Estimates, from a fitted model

ML-estimated Debye temperature θ_D [K]
CaAgGe₃ 280
V₀.₅₉Ta₀.₄₁ 280
Ga₀.₁₅Rh₀.₈₅Br₃ 150
Lu₀.₇Sc₀.₃MnSi 360
Mn₀.₈₆Fe₁.₂₉B₂Rh₅ [P4/mbm] 350
NaZn₂GaO₄ 410
Co₂MnN 440
Ta₃Si [Pm-3n] 280
BaAs 200
Cs₄MoO₅ 160
VFeBi 270
Hf₁.₆Ni₂Sn₁.₄ 310
Ir0.94Pt0.06Te2 200
Si₂Hg₃Te₆ 130
Na₂ZnCo₄BiAs₄ 250
TaMg2 300
Nb₃Cu₄Ge₄ 380
Ca₂PdSi₃ 380
Er₀.₀₆Y₀.₉₄ 230
Rh₀.₆₄Cr₀.₃₆O₂ 450
Ir₂La₂O₇ 390
Bi₁.₈Tl₀.₂Rh₃.₅S₂ 210
TaSiCoRu 330
AlAu 250
B₆H₁₁SSi 300
Ga0.75Ir0.25Mn2.95 390
Pr(CoAs3)4 [Im-3] 400
TaMn₁.₉₅V₀.₀₅ 370
Sr₂Ge₆Pd₃Pb₂S₄ 230
NdMn₂AsN 320
SrY₂NiO₅ 420
MnTe2S5 190